Machine-learning estimates, not calculations

rhombohedral PdCoO₂ (0001) with an orthorhombic zirconium monosilicide (010) overlayer / ML-predicted r2SCAN+rVV10 / work of separation: 4.9 J/m²
F-43m CdSe(110) on I4/mmm Bi2O2Se(103) / ML-predicted r2SCAN+rVV10 / work of separation: 0.6 J/m²
orthorhombic zirconium pentatelluride (010) with a hexagonal PtSb (101̄1) overlayer / ML-predicted r2SCAN+rVV10 / work of separation: 0.8 J/m²
cubic ScAuSn (110) with a hexagonal niobium diboride (0001) overlayer / ML-predicted r2SCAN+rVV10 (remark: this method failed a lab check: work of separation) / work of separation: 3.5 J/m²
I4/mmm Ba4Sb2O(001) on Fm-3m RbCl(100) / ML-predicted r2SCAN+rVV10 / work of separation: 0.2 J/m²
tetragonal InPS₄ (100) with a tetragonal manganese dioxide (100) overlayer / ML-predicted r2SCAN+rVV10 / work of separation: 0.5 J/m²
cubic aluminum antimonide (111)B with an orthorhombic gallium (100) overlayer / ML-predicted r2SCAN+rVV10 (remark: this method failed a lab check: work of separation) / work of separation: 1.1 J/m²
tantalum (110) on top of matlockite-type bismuth oxychloride (001) / ML-predicted r2SCAN+rVV10 (remark: this method failed a lab check: a work of adhesion's change between two substrates) / work of separation: 0.7 J/m²
orthorhombic strontium stannate (001) with a tetragonal NbIr (100) overlayer / ML-predicted r2SCAN+rVV10 (remark: this method failed a lab check: work of separation) / work of separation: 3.5 J/m²
cubic cesium hexachloroplatinate (111) with a trigonal zirconium ditelluride (0001) overlayer / ML-predicted r2SCAN+rVV10 (remark: this method failed a lab check: work of separation) / work of separation: 0.2 J/m²
rhombohedral NaRhO₂ (101̄4) with a cubic germanium telluride (111) overlayer / ML-predicted r2SCAN+rVV10 / work of separation: 1.1 J/m²
cubic LaPb₃ (100) with a cubic sodium (110) overlayer / ML-predicted r2SCAN+rVV10 / work of separation: 1 J/m²
monoclinic Ni₃Sn₄ (201̄) with an orthorhombic Pt₂Ge₃ (100) overlayer / ML-predicted r2SCAN+rVV10 / work of separation: 2.2 J/m²
rhombohedral AgScO₂ (0001) with a trigonal MgO₂H₂ (0001) overlayer / ML-predicted r2SCAN+rVV10 / work of separation: 0.8 J/m²
tetragonal Ba₄As₂O (101) with a hexagonal titanium diboride (0001) overlayer / ML-predicted r2SCAN+rVV10 (remark: this method failed a lab check: work of separation) / work of separation: 1.8 J/m²
niobium (110) on top of molybdenum disilicide-type molybdenum disilicide (101) / ML-predicted r2SCAN+rVV10 (remark: this method has passed no lab check, and failed one on pairs that react) / work of separation: 4.2 J/m²